Estimates for ideal, clean interfaces

At the estimated r2SCAN+rVV10 level, hexagonal perovskite Ba5Nb4O15(0001) on hexagonal K3P(10-10) shows a work of separation of 0.98 J m⁻². At the estimated r2SCAN+rVV10 level, hexagonal WN(10-10) on cubic TiW(100) [bcc (100)] shows a work of separation of 3.74 J m⁻². At the estimated r2SCAN+rVV10 level, P6/mmm AlB2(0001) on P-6m2 MoP(10-11) shows a work of separation of 3.6 J m⁻². At the estimated r2SCAN+rVV10 level, hexagonal Ti(10-11) on NaCl-type ThSe(100) shows a work of separation of 2.17 J m⁻². According to estimated r2SCAN+rVV10, hexagonal Ta2GaC(0001) on delafossite PtCoO2(01-12) has a work of separation of 4.32 J m⁻². At the estimated r2SCAN+rVV10 level, P6222 TaGe2(10-11) on P-6m2 WN(0001) shows a work of separation of 4.45 J m⁻². According to estimated r2SCAN+rVV10, P63mc AlN(10-10) on P-31m Li2ZrF6(10-11) has a work of separation of 1.08 J m⁻². According to estimated r2SCAN+rVV10, trigonal HfTe2(0001) on α-Ga(001) has a work of separation of 0.48 J m⁻². At the estimated r2SCAN+rVV10 level, rhombohedral LaCuO3(11-20) on orthorhombic BaPd(010) shows a work of separation of 2.12 J m⁻². According to estimated r2SCAN+rVV10, A15 Nb3Au(100) on antiperovskite K3OI(110) (remark: this method failed a lab check: work of separation) has a work of separation of 0.52 J m⁻². At the estimated r2SCAN+rVV10 level, F-43m InP(111)A on R-3m Sr2NI(0001) shows a work of separation of 0.56 J m⁻². At the estimated r2SCAN+rVV10 level, cubic Nb3Ge(100) on rhombohedral HgIn(01-12) shows a work of separation of 2.45 J m⁻². At the estimated r2SCAN+rVV10 level, hexagonal Hf(0001) on rhombohedral BiAlO3(11-20) (remark: this method failed a lab check: work of separation) shows a work of separation of 4.34 J m⁻². At the estimated r2SCAN+rVV10 level, fcc Au(111) on cubic YbHg(110) shows a work of separation of 2.57 J m⁻². At the estimated r2SCAN+rVV10 level, tetragonal V8N(110) on cubic NdSe(100) shows a work of separation of 2.45 J m⁻². According to estimated r2SCAN+rVV10, orthorhombic CaAg(001) on cubic Ni3Ge(110) has a work of separation of 2.69 J m⁻². At the estimated r2SCAN+rVV10 level, hexagonal Hf(0001) on monoclinic La2Si2O7(011) (remark: this method failed a lab check: work of separation) shows a work of separation of 1.37 J m⁻². At the estimated r2SCAN+rVV10 level, hexagonal WB2(10-12) on hexagonal V2AlC(0001) shows a work of separation of 5.21 J m⁻². According to estimated r2SCAN+rVV10, rock-salt GdSb(100) on SiO2(001) [I-42d] (remark: this method failed a lab check: work of separation) has a work of separation of 1.72 J m⁻². According to estimated r2SCAN+rVV10, cubic YMg(110) on rhombohedral MgB9N(0001) (remark: this method failed a lab check: work of separation) has a work of separation of 2.04 J m⁻². According to estimated r2SCAN+rVV10, Fm-3m Li3Sb(110) on Ibam Ba2ZnAs2(010) has a work of separation of 0.56 J m⁻². According to estimated r2SCAN+rVV10, cubic TaN(100) on tetragonal LiOH(001) (remark: this method failed a lab check: work of separation) has a work of separation of 0.74 J m⁻². At the estimated r2SCAN+rVV10 level, hexagonal Nb3S4(10-10) on orthorhombic Ti9Se2(010) shows a work of separation of 1.76 J m⁻². At the estimated r2SCAN+rVV10 level, orthorhombic CaTi2O4(001) on α-Ta(110) shows a work of separation of 2.6 J m⁻².